Surrogate-model predictions

When a niobium–rhenium defect pair (Nb_W–Re_W) in 2H-tungsten disulfide (P6_3/mmc) is calculated with surrogate hybrid DFT (HSE06), the E_bind for Nb_W′ + Re_W^{•} → (Nb_W–Re_W)^{×} (positive if bound) is 0.43 eV.
When a gold–gold defect pair (Au_Si–Au_Si) in silicon is calculated with ML-hybrid DFT (HSE06) (remark: shallow levels aren't counted), the (-1/0) acceptor level above the valence band is 0.67 eV.
We ran surrogate hybrid DFT (HSE06) on a barium–sodium defect pair (Ba_Si–Na_i) in 4H-silicon carbide (P6_3mc) and found that its E_bind for Ba_Si^{•} + Na_i^{•} → (Ba_Si–Na_i)^{••} (positive if bound) is 0.23 eV.
We ran surrogate hybrid DFT (HSE06) on an arsenic–fluorine defect pair (As_Hf–F_i) in monoclinic hafnium oxide and found that its E_bind for Fermi level at the host's own trapped hole's level (positive if bound) is 0.08 eV.
We ran ML-estimated hybrid DFT (HSE06) on a boron–vacancy defect pair (B_Mo–Va_Mo) in 2H-molybdenum disulfide (remark: shallow levels aren't counted) and found that its (-1/0) acceptor level above the valence band is 0.34 eV.
When a germanium–iron defect pair (Ge_Al–Fe_i) in aluminum nitride is calculated with estimated hybrid DFT (HSE06), the E_bind for Ge_Al^{•} + Fe_i^{••} → (Ge_Al–Fe_i)^{•••} (positive if bound) is -1.26 eV.
We ran ML-hybrid DFT (HSE06) on a titanium–zinc defect pair (Ti_Zn–Zn_i) in zinc oxide (remark: shallow levels aren't counted) and found that its (+3/+4) transition level above the valence band is 1.42 eV.
We ran estimated hybrid DFT (HSE06) on Pd migration by the interstitial mechanism in La2O3 (P-3m1) (hexagonal, charge +4) and found that its migration barrier is 1.78 eV.
We ran ML-predicted DFT (r2SCAN) on Lu migration by the interstitial mechanism in Si2N2O (Cmc21) (orthorhombic, charge +3) and found that its migration barrier is 1.4 eV.
When a copper–hydrogen defect pair (Cu_i–H_i) in diamond (carbon) is calculated with estimated hybrid DFT (HSE06), the E_bind for neutral defects (positive if bound) is 2.52 eV.
When an aluminum–gallium defect pair (Al_Si–Ga_Si) in β-silicon nitride is calculated with estimated hybrid DFT (HSE06), the E_bind for Al_Si^{×} + Ga_Si′ → (Al_Si–Ga_Si)′ (positive if bound) is 0.2 eV.
We ran ML-estimated hybrid DFT (HSE06) on a calcium–sodium defect pair (Ca_In–Na_In) in cubic indium oxide (remark: shallow levels aren't counted) and found that its (-2/-1) double acceptor level above the valence band is 1.49 eV.
When a phosphorus–phosphorus defect pair (P_Al–P_O) in alpha-alumina (R-3c) is calculated with ML-predicted hybrid DFT (HSE06) (remark: shallow levels aren't counted), the (+1/+2) double donor level above the valence band is 2.01 eV.
When interstitial Li next to interstitial N in wurtzite GaN (P63mc) is calculated with surrogate hybrid DFT (HSE06) (remark: shallow levels aren't counted), the (+1/+2) double donor level above the valence band is 1.11 eV.
When a boron–germanium defect pair (B_Zr–Ge_Hf) in ordered Hf0.5Zr0.5O2 (Pc) (ordered arrangement of the alloy atoms) is calculated with ML-predicted hybrid DFT (HSE06), the E_bind for B_Zr′ + Ge_Hf′′ → (B_Zr–Ge_Hf)′′′ (positive if bound) is 0.39 eV.
We ran ML-hybrid DFT (HSE06) on a hafnium–nitrogen defect pair (Hf_Zr–N_i) in monoclinic zirconia (P2_1/c) and found that its E_bind for Hf_Zr^{×} + N_i^{••} → (Hf_Zr–N_i)^{••} (positive if bound) is 0.03 eV.
When a zirconium–copper defect pair (Zr_Ga–Cu_i) in beta-gallium oxide (C2/m) is calculated with ML-estimated hybrid DFT (HSE06) (remark: shallow levels aren't counted), the (+2/+3) triple donor level above the valence band is 1.46 eV.
When a nitrogen–zirconium defect pair (N_O–Zr_Ga) in IGZO (P2/m) (ordered arrangement of the alloy atoms) is calculated with ML-predicted hybrid DFT (HSE06), the E_bind for N_O′ + Zr_Ga^{•} → (N_O–Zr_Ga)^{×} (positive if bound) is 0.57 eV.
When a phosphorus–rhenium defect pair (P_Ga–Re_Ga) in CuAu-type In0.5Ga0.5As (ordered arrangement of the alloy atoms) is calculated with ML-predicted hybrid DFT (HSE06), the E_bind for P_Ga^{•} + Re_Ga^{×} → (P_Ga–Re_Ga)^{•} (positive if bound) is 0.22 eV.
We ran ML-hybrid DFT (HSE06) on palladium diffusing interstitially in cuprous oxide (Pn-3m) (cuprite, neutral charge state) and found that its migration barrier is 0.62 eV.
When a magnesium–nitrogen defect pair (Mg_Ga–N_i) in gallium antimonide is calculated with ML-predicted hybrid DFT (HSE06), the E_bind for Mg_Ga′ + N_i′ → (Mg_Ga–N_i)′′ (positive if bound) is -0.03 eV.
We ran estimated hybrid DFT (HSE06) on Se on F's site next to interstitial Cl in CaF2 (Fm-3m) and found that its E_bind for Se_F^{•••} + Cl_i^{•} → (Se_F–Cl_i)^{••••} (positive if bound) is 0.12 eV.
We ran ML-hybrid DFT (HSE06) on Ta on Al's site next to a vacancy of La in rhombohedral LaAlO3 (R-3c) and found that its E_bind for EF at the VBM (positive if bound) is -0.01 eV.
When a tin–chlorine defect pair (Sn_Sc–Cl_i) in bixbyite scandium oxide is calculated with estimated hybrid DFT (HSE06), the E_bind for Sn_Sc^{•} + Cl_i^{•} → (Sn_Sc–Cl_i)^{••} (positive if bound) is -0.21 eV.